Predictions of a model fitted to DFT for known or invented materials (not calculations):

At the ML-DFT-r2SCAN level, Hf5SmN6(001) (P4/mmm, no. 123) shows a surface energy per unit area of 1.38 J/m². At the ML-DFT-r2SCAN level, AgSrF4(111) (I4_1/a, no. 88) shows an IP of 7.04 eV. According to ML-DFT-r2SCAN, Mg58Ta42 metallic glass (remark: a learned potential made the glass) has a ΔE_f of 0.24 eV/atom. According to ML-DFT-r2SCAN, Al5Pd4Hf (P4/mmm, no. 123) has a shear modulus G of 60 GPa. According to ML-r2SCAN+rVV10 with HSE06 band edges, P63/mmc Tm(10-10) on I4/mmm Rb2HgO2(001) (remark: this method failed a lab check; 4f levels left out) has a Schottky barrier to the conduction band of 0.99 eV. At the ML-r2SCAN+rVV10 on a learned potential's paths level, Au migration by the interstitial mechanism in Cs3RbAu6S5 (P31m) (charge: 1, path: the easiest) shows a migration barrier E_m of 0.41 eV. At the ML-r2SCAN+rVV10 level, I41/amd Sn(110) on F-43m GaAs(110) (remark: this method failed a lab check) shows a work of separation per unit area of 0.89 J/m². At the ML-DFT-r2SCAN level, HfZrSeO3 (P21/c) shows an estimated electronic band gap of 1.93 eV. According to ML-DFT-r2SCAN, Al2SiO5(121) (P-1, no. 2) has an IP of 7.52 eV. At the ML-DFT-r2SCAN level, CoGaSi2Te2Se3 (R3m, no. 160) shows an ε_elec from r2SCAN of 12.3. At the ML-r2SCAN+rVV10 with HSE06 band edges level, the Zr(10-10)/ML MoS2 junction (remark: this method failed a lab check) shows a Schottky barrier to the conduction band of 0.86 eV. At the ML-r2SCAN+rVV10 level, a-As34Ge21Ta45 (remark: a learned potential made the glass) shows a ρ of 10.75 g/cm3.